Crystal & Symmetry & Case & Method & Result \\
\hline
Os$_2$SnTa$_6$Ca$_3$O$_{24}$ & P-43m & - & ML-r2SCAN & ΔE$_f$ -2.7 eV/atom \\
NiGeO3 & Pna21 & neutral Ni vacancy, Ni-rich & ML-r2SCAN+U & formation energy E$_f$ 4.6 eV \\